Calculated results with some random noise added

Formula  Case  Method  Remark  Transition level above valence band (+2/0) [eV]
hafnon (hafnium silicate)  point defect V_Si  approximate HSE06 hybrid DFT  v_Si(+2) can rearrange into a lower defect; the host may rearrange around v_Si(+2); v_Si(0) can rearrange into a lower defect; v_Si can rearrange into a lower defect  0.69